Compound, Space group, Functional, Energy of the next same-spin conduction band above the lowest conduction band [eV]
tetragonal Rh2NiBaO5, P4/mmm, ML-r²SCAN+U, 0.2
trigonal IrCu2Mn4LuO8, P-3m1, ML-r²SCAN+U, 0.3
triclinic U3Ca3Rb6Se8S4, P-1, ML-r²SCAN+rVV10, 0.1
Nd3NiAlSe7, P63, ML-DFT (r2SCAN), 0.0